Surrogate-model predictions for known or invented materials (not calculations):

## Nb3Sb2Te5 (No. 217), H_{i}
an ML model of the study of a defect (r²SCAN+rVV10, against HSE06's band edges) results
remark: further charges may be stable
formation energy of the defect with the Fermi level at mid-gap, under growth conditions that favour it: 1.51 eV

## In2TiN (C2/c), neutral Ti vacancy, Ti-rich
ML-r2SCAN results
E_form: 3.80 eV

## V(110) on top of CaTiO3(100)
ML-r²SCAN+rVV10 with HSE06 band edges results
barrier height ΦBn: -0.01 eV

## LaSc3Ga4 intermetallic (No. 51), Sc/Ga site exchange, charge: 0
ML-r2SCAN results
ΔE for site exchange of a nearby atom pair: 1.34 eV

## Li8Ca5BaSi4N12 (C2/m)
ML-HSE06 results
predicted band-gap energy: 3.55 eV

## Ba4HgPF7 (No. 5), La_{Ba}
ML-r²SCAN with HSE06 band edges results
remark: further charges may be stable
(+/0) thermodynamic transition level above the valence band edge: 1.94 eV

## Ba0.5Sr0.5TiO3/NaSbO3 on CaTiO3(001)
an ML model of a dielectric-dependent hybrid with spin–orbit coupling results
remark: this method failed a lab check
barrier height for electrons going from the first layer to the second layer: -0.77 eV

## CuOs2P2 (copper osmium phosphide) (No. 15), (22-1) face
ML-r2SCAN results
E_vac − EF: 4.98 eV

## Pd(001) on top of Na2O(110)
ML-r²SCAN+rVV10 with HSE06 band edges results
barrier height ΦBn: 1.36 eV

## TaAl2GaNi12 (P2/m)
ML-r²SCAN, quasi-harmonic to first order results
αV/3 at room temperature (r2SCAN): 10.3 ppm/K

## amorphous Si72Zr21Al7 oxynitride with 78% N
ML-r2SCAN results
remark: a learned potential made the glass
dielectric constant κ (static): 11.7

## Ca(001) on top of BaO(110)
ML-r²SCAN+rVV10 with HSE06 band edges results
barrier height ΦBn: -0.19 eV

## Au4In10Hf (I4/m)
ML-r2SCAN results
enthalpy of formation: -0.25 eV per atom

## Sr2ZnBiP (strontium zinc bismuth phosphide) (No. 11), O_{P}
ML-r²SCAN+rVV10 with HSE06 band edges results
remark: further charges may be stable
(+/0) thermodynamic transition level above the valence band edge: 0.53 eV

## 4H-SiC with an amorphous La0.6Hf0.4O1.46N0.16 overlayer
ML-r²SCAN with hybrid band edges results
remark: a learned potential made the glass; this method failed a lab check
barrier height for electrons going from the semiconductor to the insulator: 0.39 eV

## RbNdSe2(10-14)/CrN(100) interface
ML-r²SCAN+rVV10 with HSE06 band edges results
remark: 4f levels left out
barrier height for holes going from the film to the substrate: -0.60 eV